Estimates from a network trained on simulations for real and hypothetical materials:

ML-r2SCAN with HSE06 band edges run on TiZn3 on AlGaN2(000-1) (remark: this method failed a lab check) finished: electron barrier = 1.90 eV
ML-r2SCAN with HSE06 band edges run on Hf3Rh5 on SiGe(110) (remark: this method failed a lab check) finished: electron barrier = 0.70 eV